Surrogate-model predictions for known or invented materials (not first-principles results):

crystalline Nb3Ir/a-SiO2 was studied in ML-r2SCAN meta-GGA (remark: a learned potential made the glass), where its W_sep (unrelaxed) equals 2.2 J/m2.

Within ML-r2SCAN meta-GGA, crystalline WHfC2/a-Al2O3 (remark: a learned potential made the glass) is found to have a W_sep (unrelaxed) of 1.5 J/m2.

Within ML-r2SCAN meta-GGA, La3Ta/a-SiO2 (remark: a learned potential made the glass) is found to have a W_sep (unrelaxed) of 2.8 J/m2.

Within ML-r2SCAN meta-GGA, Ru3Os/a-ZrO2, with 7 O/nm² at the interface (remark: a learned potential made the glass) is found to have a W_sep (unrelaxed) of 2.0 J/m2.

CaIr on amorphous ZrO2 with 2 O/nm² between them was studied in ML-r2SCAN meta-GGA (remark: a learned potential made the glass), where its W_sep (unrelaxed) equals 3.3 J/m2.

Within ML-r2SCAN meta-GGA, TaHf on amorphous ZrO2 (remark: a learned potential made the glass) is found to have a W_sep (unrelaxed) of 4.2 J/m2.

Within ML-r2SCAN meta-GGA, Y3Nb/a-Al2O3 (remark: a learned potential made the glass) is found to have a W_sep (unrelaxed) of 3.9 J/m2.

Within ML-r2SCAN meta-GGA, crystalline Ir3Ru on amorphous HfSiO4 (remark: a learned potential made the glass) is found to have a W_sep (unrelaxed) of 0.8 J/m2.